crystal & symmetry & system & theory & result \\
\hline
Cu₂MgAl₆ & Cmc2₁ & - & ML-DFT-r2SCAN & plasma frequency 5.90 eV \\
Sr3(BO3)P & P63/mmc & (10-12) surface & ML-r2SCAN+rVV10 & ionization potential 2.22 eV \\